# Estimates from a network trained on simulations for possibly hypothetical materials (not calculations)

crystal	method	remark	interface separation energy [J m⁻²]
Zr (10-11) deposited on DyCl3 (010)	ML-r²SCAN+rVV10	this method failed a lab check	0.67
BaSiN2 (010) deposited on KI (110)	ML-r²SCAN+rVV10	this method failed a lab check	0.32